Properties predicted by machine learning for materials that may not exist.

| Formula | Space group | Method | Remark | Result |
|---|---|---|---|---|
| cubic Hf4Ir2N (110) surface | Fd-3m | ML-DFT-r2SCAN | - | surface energy 2.36 J/m² |
| interface of Mg0.75Cd0.25S with InP (substrate: GaAs(001)) | - | ML-HSE06+SOC | this method failed a lab check | electron barrier from the first layer into the second -0.44 eV |
| monoclinic NaTl(SO4)2 | C2/m | ML-DFT-HSE06 | - | predicted band gap 3.73 eV |
| triclinic BaMn2SbP | P-1 | ML-r²SCAN+rVV10 | - | predicted band gap 0.33 eV |
| hexagonal TiNb4S8 (10-12) surface | P63/mmc | ML-DFT-r2SCAN | - | surface energy 1.05 J/m² |
| orthorhombic Ba4TmScV3Zn3O14 | Imm2 | ML-DFT-r2SCAN | - | plasma frequency 0.83 eV |
| cubic RbGaO2 | Fd-3m | ML-r²SCANh | - | static permittivity 10.3 |
| amorphous Si85Lu15 oxide | - | ML-r²SCAN+rVV10 | a learned potential made the glass | Young's modulus 68 GPa |
| trigonal BiAlTeO6 | P312 | ML-DFT-r2SCAN | - | bulk modulus 153 GPa |
| triclinic La8Sc7TiO24 (111) surface | P-1 | ML-DFT-r2SCAN | - | ionization potential 2.75 eV |
| amorphous As51Mg24Al16Ti9 oxide | - | ML-DFT-r2SCAN | a learned potential made the glass | formation energy -2.47 eV/atom |
| chromium in palladium at 550 K | - | ML-DFT-r2SCAN | - | free energy of segregation to grain boundaries -0.06 eV |